Surrogate-model predictions

GaN, Zn–O complex (Zn_{Ga}–Oᵢ) by surrogate DFT-HSE06 (remark: shallow levels aren't counted) => transition level (-/3-) above Ev 3.16 eV
Ge, Cl–Zn complex (Cl_{Ge}–Zn_{Ge}) by estimated DFT-HSE06 => binding energy of the complex (isolated defects minus complex) for neutral defects 2.79 eV
ZnS (F4̄3m, #216), migration of the Y_{Zn}–Va_{Zn} pair, zinc-blende, q=-1 by ML-estimated DFT-r2SCAN => migration barrier 1.58 eV
MgO, Li–Y complex (Li_{Mg}–Y_{Mg}) by estimated DFT-HSE06 (remark: shallow levels aren't counted) => donor level (+/0) above Ev 0.05 eV
InP, Ag–Fe complex (Ag_{In}–Fe_{In}) by surrogate DFT-HSE06 => binding energy of the complex (isolated defects minus complex) for Ag_{In}′′ + Fe_{In}′ ⇌ (Ag_{In}–Fe_{In})′′′ -0.6 eV
GeO₂ (P3₁21, #152), Coᵢ diffusion, α-quartz, q=+3 by estimated DFT-HSE06 => migration barrier 0.46 eV
monoclinic HfO2 (P21/c), interstitial K next to interstitial vanadium (V, which isn't a vacancy) by ML-DFT-HSE06 (remark: shallow levels aren't counted) => triple donor level (3+/2+) above Ev 3.02 eV
alpha-quartz SiO2 (P3221), Te on O's site next to interstitial K by ML-predicted DFT-HSE06 (remark: shallow levels aren't counted) => double donor level (2+/+) above Ev 0.97 eV
m-ZrO₂, Hf–C complex (Hf_{Zr}–Cᵢ) by estimated DFT-HSE06 (remark: shallow levels aren't counted) => donor level (+/0) above Ev 3.1 eV
zincblende SiGe, C–Re complex (C_{Si}–Re_{Si}), an ordered alloy by surrogate DFT-HSE06 (remark: shallow levels aren't counted) => double donor level (2+/+) above Ev 0.08 eV
anatase (TiO₂), Mo–Sb complex (Mo_{Ti}–Sb_{Ti}) by ML-DFT-HSE06 (remark: shallow levels aren't counted) => double donor level (2+/+) above Ev 3.26 eV
Si, Te–Na complex (Te_{Si}–Naᵢ) by ML-estimated DFT-HSE06 => binding energy of the complex (isolated defects minus complex) for Te_{Si}× + Naᵢ• ⇌ (Te_{Si}–Naᵢ)• 0.41 eV
3C-SiC, F–Li complex (F_{C}–Li_{Si}) by ML-predicted DFT-HSE06 => binding energy of the complex (isolated defects minus complex) for F_{C}••• + Li_{Si}′ ⇌ (F_{C}–Li_{Si})•• 3.47 eV
ZnGaInO₄ (P2/m, #10), Mn–N complex (Mnᵢ–Nᵢ), an ordered alloy by ML-estimated DFT-HSE06 => binding energy of the complex (isolated defects minus complex) for neutral defects 1.76 eV
GaAs, Fe–Ti complex (Fe_{Ga}–Ti_{Ga}) by surrogate DFT-HSE06 => binding energy of the complex (isolated defects minus complex) for Fe_{Ga}′ + Ti_{Ga}× ⇌ (Fe_{Ga}–Ti_{Ga})′ 0.12 eV
ZnSe, migration of the C_{Se}–Va_{Se} pair, q=-2 by ML-DFT-r2SCAN => migration barrier 2.28 eV
ZrSiO₄ (I4₁/amd, #141), Asᵢ diffusion, zircon-type, q=+5 by surrogate DFT-r2SCAN => migration barrier 1.6 eV
cubic Sc₂O₃ (Ia3̄, #206), F–Mn complex (F_{O}–Mnᵢ) by surrogate DFT-HSE06 => binding energy of the complex (isolated defects minus complex) for F_{O}× + Mnᵢ′ ⇌ (F_{O}–Mnᵢ)′ 0.71 eV
β-Si₃N₄ (P6₃/m, #176), Mg–Sb complex (Mg_{Si}–Sb_{Si}) by estimated DFT-HSE06 (remark: shallow levels aren't counted) => transition level (-/3-) above Ev 4.5 eV
bixbyite Y₂O₃, B–F complex (B_{Y}–F_{O}) by ML-estimated DFT-HSE06 (remark: shallow levels aren't counted) => triple donor level (3+/2+) above Ev 0.32 eV
CdTe, migration of the Re_{Cd}–Va_{Cd} pair, q=0 by estimated DFT-HSE06 => migration barrier 1.83 eV
TaC (Fm3̄m, #225), migration of the O_{Ta}–Va_{Ta} pair, rock-salt by ML-estimated DFT-r2SCAN => migration barrier 4.57 eV
tetragonal rutile SnO₂, C–Se complex (C_{O}–Se_{O}) by ML-estimated DFT-HSE06 (remark: shallow levels aren't counted) => transition level (4+/2+) below Ec 1.45 eV
CaF₂ (Fm3̄m, #225), Geᵢ diffusion, fluorite-type, q=-2 by ML-estimated DFT-r2SCAN => migration barrier 0.99 eV
α-Al2O3 (R-3c), Fe on Al's site next to Ge on Al's site by ML-DFT-HSE06 (remark: shallow levels aren't counted) => double donor level (2+/+) below Ec 7.46 eV
ZnO, migration of the Sn_{Zn}–Va_{Zn} pair, q=-2 by estimated DFT-r2SCAN => migration barrier 1.35 eV
wurtzite AlN (P63mc), Se on N's site next to a vacancy of Al by surrogate DFT-HSE06 => binding energy of the complex (isolated defects minus complex) for Fermi level in the middle of the gap 3.4 eV
ceria (CeO₂), Sc–Sc complex (Sc_{Ce}–Sc_{Ce}) by estimated DFT-HSE06 => binding energy of the complex (isolated defects minus complex) for Sc_{Ce}′ + Sc_{Ce}′ ⇌ (Sc_{Ce}–Sc_{Ce})′′ 0.14 eV
WSe₂ (P6₃/mmc, #194), Taᵢ diffusion, bulk 2H, q=+3 by estimated DFT-HSE06 => migration barrier 1.63 eV
La₂O₃ (P3̄m1, #164), Baᵢ diffusion, hexagonal, q=+2 by ML-DFT-HSE06 => migration barrier 1.32 eV
HfZrO4 (Pc), vacancy of Hf next to a vacancy of Zr, an ordered alloy by surrogate DFT-HSE06 => binding energy of the complex (isolated defects minus complex) for Va_{Hf}′ + Va_{Zr}′′ ⇌ (Va_{Hf}–Va_{Zr})′′′ 1.23 eV
C (Fd3̄m, #227), B–vacancy complex (B_{C}–Va_{C}) by estimated DFT-HSE06 => binding energy of the complex (isolated defects minus complex) for B_{C}′ + Va_{C}′′ ⇌ (B_{C}–Va_{C})′′′ 1.3 eV